Machine-learning estimates, not calculations

When the Zr–Cd complex (Zr_Ga–Cd_Ga) in GaN is calculated with estimated HSE06, the binding energy (positive if they attract) (Fermi level at the conduction band's bottom) is 0.57 eV.

When Se on O's site next to interstitial H in monoclinic HfO2 (space group P21/c) is calculated with ML-HSE06, the binding energy (positive if they attract) (Se_O(+2) + H_i(+1) → Se_O–H_i(+3)) is -0.05 eV.

When As on O's site next to Ta on Y's site in cubic Y2O3 (space group Ia-3) is calculated with ML-predicted HSE06, the binding energy (positive if they attract) (As_O(+3) + Ta_Y(+2) → As_O–Ta_Y(+5)) is -0.69 eV.

We ran ML-predicted HSE06 on the vacancy–Ti complex (V_W–Ti_W) in 2H-WS2 and found that its binding energy (positive if they attract) (Fermi level at the valence band's top) is 0.81 eV.

When the complex formed by vanadium at an interstitial site and N substituting for O in hexagonal La2O3 (space group P-3m1) is calculated with estimated HSE06, the binding energy (positive if they attract) (N_O(+1) + vanadium_i(+3) → N_O–vanadium_i(+4)) is 0.61 eV.

We ran ML-predicted HSE06 on the O–La complex (O_i–La_Ga) in monoclinic Ga2O3 and found that its binding energy (positive if they attract) (Fermi level at the conduction band's bottom) is 0.96 eV.

When the N–C complex (N_Al–C_N) in AlN is calculated with ML-predicted HSE06, the binding energy (positive if they attract) (C_N(+1) + N_Al(+2) → C_N–N_Al(+3)) is 2.39 eV.

When the Cu–Sn complex (Cu_i–Sn_Al) in α-Al2O3 is calculated with ML-HSE06, the binding energy (positive if they attract) (between neutral defects) is 3.14 eV.

When Be on Si's site next to interstitial C in diamond cubic Si (space group Fd-3m) is calculated with ML-HSE06, the binding energy (positive if they attract) (Fermi level at the valence band's top) is 2.46 eV.

We ran surrogate HSE06 on the Ni–Be complex (Ni_i–Be_i) in cubic Sc2O3 (space group Ia-3) and found that its binding energy (positive if they attract) (Be_i(0) + Ni_i(0) → Be_i–Ni_i(0)) is 0.64 eV.

We ran ML-predicted HSE06 on the O–Mg complex (O_i–Mg_Zr) in ordered Hf0.5Zr0.5O2 (space group Pc) (long-range-ordered alloy) and found that its binding energy (positive if they attract) (Mg_Zr(-2) + O_i(0) → Mg_Zr–O_i(-2)) is 0.49 eV.

We ran ML-HSE06 on the F–B complex (F_Ge–B_Ge) in Ge and found that its binding energy (positive if they attract) (B_Ge(-1) + F_Ge(+3) → B_Ge–F_Ge(+2)) is 0.87 eV.

When the Li–Sn complex (Li_i–Sn_C) in C (space group Fd-3m) is calculated with ML-predicted HSE06, the binding energy (positive if they attract) (between neutral defects) is 1.37 eV.

We ran ML-predicted HSE06 on the Ti–Br complex (Ti_Hf–Br_O) in HfSiO4 (space group I4_1/amd) and found that its binding energy (positive if they attract) (Br_O(-1) + Ti_Hf(-2) → Br_O–Ti_Hf(-3)) is 0.18 eV.

We ran ML-HSE06 on the W–P complex (W_Mo–P_Mo) in 2H-MoS2 and found that its binding energy (positive if they attract) (P_Mo(0) + W_Mo(0) → P_Mo–W_Mo(0)) is -0.1 eV.

When interstitial H next to interstitial K in β-Si3N4 (space group P63/m) is calculated with estimated HSE06, the binding energy (positive if they attract) (between neutral defects) is 4.01 eV.

We ran ML-HSE06 on the S–Cl complex (S_Te–Cl_Te) in ZnTe and found that its binding energy (positive if they attract) (Cl_Te(-1) + S_Te(0) → Cl_Te–S_Te(-1)) is 0.24 eV.

When Mg on Si's site next to S on Si's site in 4H-SiC (space group P63mc) is calculated with surrogate HSE06, the binding energy (positive if they attract) (Mg_Si(-2) + S_Si(+2) → Mg_Si–S_Si(0)) is 2.13 eV.

When the Si–S complex (Si_O–S_O) in ZnO is calculated with estimated HSE06, the binding energy (positive if they attract) (S_O(0) + Si_O(+2) → S_O–Si_O(+2)) is 0.8 eV.

We ran ML-estimated HSE06 on the Ti–Ce complex (Ti_Ce–Ce_O) in cubic CeO2 and found that its binding energy (positive if they attract) (Ce_O(0) + Ti_Ce(-1) → Ce_O–Ti_Ce(-1)) is 1.96 eV.

We ran surrogate HSE06 on the Na–Si complex (Na_i–Si_Ti) in tetragonal TiSrO3 (space group I4/mcm) and found that its binding energy (positive if they attract) (Si_Ti(0) + Na_i(+1) → Si_Ti–Na_i(+1)) is 0.08 eV.

When the Fe–B complex (Fe_B–B_N) in hexagonal BN is calculated with ML-predicted HSE06, the binding energy (positive if they attract) (between neutral defects) is 1.9 eV.

We ran ML-predicted HSE06 on the Si–Mg complex (Si_Cu–Mg_Cu) in cuprite (Cu2O) and found that its binding energy (positive if they attract) (Mg_Cu(+1) + Si_Cu(+1) → Mg_Cu–Si_Cu(+2)) is -0.23 eV.

We ran ML-HSE06 on the Y–Sb complex (Y_Si–Sb_Si) in zinc-blende Si0.5Ge0.5 (long-range-ordered alloy) and found that its binding energy (positive if they attract) (Sb_Si(+1) + Y_Si(-1) → Sb_Si–Y_Si(0)) is 0.21 eV.

We ran estimated HSE06 on the Ti–S complex (Ti_In–S_O) in bixbyite In2O3 (space group Ia-3) and found that its binding energy (positive if they attract) (S_O(+6) + Ti_In(+1) → S_O–Ti_In(+7)) is -0.92 eV.

We ran estimated HSE06 on the Mg–Cl complex (Mg_Si–Cl_O) in sinoite (Si2N2O) and found that its binding energy (positive if they attract) (between neutral defects) is 5.77 eV.

When Al on Ga's site next to interstitial H in zinc-blende GaP (space group F-43m) is calculated with surrogate HSE06, the binding energy (positive if they attract) (between neutral defects) is 0.04 eV.

We ran estimated HSE06 on As on O's site next to Ti on Zr's site in monoclinic ZrO2 (space group P21/c) and found that its binding energy (positive if they attract) (As_O(+3) + Ti_Zr(0) → As_O–Ti_Zr(+3)) is 1.37 eV.

We ran surrogate HSE06 on the Ga–Ag complex (Ga_Sb–Ag_Ga) in GaSb and found that its binding energy (positive if they attract) (Ag_Ga(0) + Ga_Sb(0) → Ag_Ga–Ga_Sb(0)) is 0.8 eV.

When the Zn–Ba complex (Zn_W–Ba_W) in 2H-WSe2 is calculated with ML-predicted HSE06, the binding energy (positive if they attract) (Ba_W(+1) + Zn_W(0) → Ba_W–Zn_W(+1)) is 1.68 eV.

We ran ML-HSE06 on the Sc–Ag complex (Sc_Ge–Ag_Ge) in quartz-type GeO2 and found that its binding energy (positive if they attract) (between neutral defects) is 1.54 eV.

We ran ML-HSE06 on Ba on Ga's site next to Lu on Ga's site in zinc-blende GaAs (space group F-43m) and found that its binding energy (positive if they attract) (Ba_Ga(0) + Lu_Ga(0) → Ba_Ga–Lu_Ga(0)) is 0.08 eV.